Output of a DFT surrogate for materials that may not exist (not first-principles results):

amorphous Si–Al–Hf–O–N (18.3 at.% Si, 12.3 at.% Al, 9.1 at.% Hf, 34.4 at.% O and 25.9 at.% N) by ML-r2SCAN+rVV10 (remark: a learned potential made the glass) -> density (d) 4.8 g/cm3
monoclinic CaTa3Ga4SbPb3O20 (space group C2/c) by ML-r²SCAN (remark: without LO-TO splitting) -> highest-frequency Γ mode without LO–TO splitting 867 1/cm
Ba-doped Ta at 800 K by ML-r²SCAN -> segregation free energy at grain boundaries (ΔF_seg) -1.7 eV
trigonal ZrS2 (space group P-3m1), Al substitutional on Zr by ML-HSE (remark: further charges may be stable) -> acceptor ionization energy (−/0) 0.2 eV
rhombohedral Cu2CdSn3S8 (space group R-3m) by ML-G0W0 with spin-orbit coupling -> estimated E_gap 1.0 eV
monoclinic NaLiAc2Se2O10 (space group Cm) by ML-HSE -> estimated E_gap 4.8 eV
orthorhombic AuReO4 (space group Cmcm) by ML-r²SCAN -> compression modulus 17 GPa
FeGaTiB glass (atomic ratio Fe:Ga:Ti:B = 64:8:7:21) by ML-r²SCAN (remark: a learned potential made the glass; the modulus is about 15% above a fully relaxed glass's) -> Young's modulus (Y) 162 GPa
triclinic RbGeAsSeCl4 (space group P1) by ML-r2SCAN+rVV10 (remark: without LO-TO splitting) -> highest-frequency Γ mode without LO–TO splitting 365 1/cm
(SF6)7(SeF6) (space group Im-3m) by ML-r²SCAN -> valence-band hole effective mass 19 m0
Cu(001)/ZnTiO3(0001) (ilmenite type) by ML-r2SCAN+rVV10 with HSE06 band edges -> Ec − EF at the interface 1.8 eV
hexagonal BaAu4Zn6 (space group P-6m2) by ML-r²SCAN -> plasma frequency 5.2 eV
amorphous GeTeSe (atomic ratio Ge:Te:Se = 53:30:17) by ML-r2SCAN+rVV10 (remark: a learned potential made the glass) -> Young's modulus (Y) 32 GPa
tetragonal Cd2OTe (space group I-42d), F interstitial defect by an ML model of the study of a defect (r2SCAN, against HSE06's band edges) (remark: further charges may be stable) -> ΔHf of the defect at EF = E_VBM + Eg/2 in its most favorable growth limit 0.5 eV
RbK3Sn2F8 (space group P1) by ML-r²SCAN -> ΔEf -2.8 eV atom⁻¹
tetragonal TcAlSi (space group I4mm), missing Tc atom by ML-r2SCAN with HSE06 band edges (remark: further charges may be stable) -> ε(0/+) − Ev 0.5 eV
YNiGa3 (space group Immm) by ML-r²SCAN -> ΔEf -0.6 eV atom⁻¹
Pnma PtSi(101)/I4/m Nb5Se4(110) stack by ML-r2SCAN+rVV10 (remark: this method failed a lab check) -> interfacial work of separation 1.5 J/m²
InAlZnF6 (space group Cm) by ML-r2SCAN and r2SCAN+rVV10 -> εs 16
Fm-3m MgO(100)/F-43m CdTe(110) stack by ML-r2SCAN+rVV10 (remark: this method failed a lab check) -> interfacial work of separation 0.3 J/m²
film of MoIr3 on AlP(001) by ML-r²SCAN -> interface energy E_int 1.1 J/m²
VNi12Si3 (space group Im-3m), (211) surface by ML-r²SCAN -> surface formation energy 2.5 J/m²
orthorhombic LiBiO2 (space group Iba2) by ML-r2SCANh (remark: without LO-TO splitting) -> highest-frequency Γ mode without LO–TO splitting 621 1/cm
amorphous Fe29Co58B13 by ML-r²SCAN (remark: a learned potential made the glass) -> density (d) 8.2 g/cm3
Ag2CdSnS4 (space group I-42m), (001) surface by an ML model of the study of adsorption in HSE06 (starting from r2SCAN+rVV10's structures) -> HSE06 ΔE_ads(S) 1.3 eV
P4/nmm LiOH(001) on a Pna21 CdP2(010) substrate by ML-r2SCAN+rVV10 with HSE06 band edges -> valence-band edge of the film above that of the substrate -2.8 eV
Y2ZrO5 (space group Cmcm), (110) surface by ML-r²SCAN -> ionization potential 5.9 eV
orthorhombic Na3GaAs2 (space group Ibam), (021) surface plane by ML-r2SCAN+rVV10 -> surface formation energy 0.5 J/m²
tetragonal SiS2 (space group I-42d), Al substitutional on Si by ML-r2SCAN with HSE06 band edges (remark: further charges may be stable) -> acceptor ionization energy (−/0) 0.9 eV
SrTiO3/La0.5Bi0.5ScO3 on SrTiO3(001) by an ML model of a dielectric-dependent hybrid + spin-orbit coupling (remark: this method failed a lab check) -> conduction-band edge of the second layer above that of the first layer 0.9 eV
amorphous Ti–B–O–N (27 at.% Ti, 14.5 at.% B, 24 at.% O and 34.5 at.% N) by ML-r²SCAN (remark: a learned potential made the glass) -> DC dielectric constant 23
Ga4ZrO8 (space group C2/m), neutral O vacancy, O-rich by ML-r²SCAN -> ΔEf 4.5 eV